ZrIn2Se3S in Cm by ML-HSE06 => predicted energy gap 1.06 eV
Be18V10Co4B5Ru in P4/mbm by ML-r2SCAN => shear modulus G 158 GPa
AlAs0.125P0.875/Al0.125Ga0.875Sb on InAs(001) by ML-HSE06 with spin–orbit coupling (remark: this method failed a lab check) => conduction band offset ΔEc (positive if lower in AlAs0.125P0.875) 0.62 eV
Ba24Nb15TeO64 in R3m by ML-HSE06 => predicted energy gap 2.01 eV
amorphous silicon yttrium aluminum oxide (Si0.5Y0.27Al0.23O1.75) by ML-r2SCAN (remark: a learned potential made the glass) => εs 8.3
AlN (10−10) with a Ni (001) overlayer by ML-r2SCAN+rVV10 with HSE06 band edges => n-type Schottky barrier height 3.22 eV
hexagonal Co (0001) on top of wolframite-type InNbO4 (010) by ML-r2SCAN+rVV10 with HSE06 band edges (remark: this method failed a lab check) => n-type Schottky barrier height 1.19 eV
Sr3CaV16As2 in Amm2 by ML-r2SCAN => shear modulus G 32.5 GPa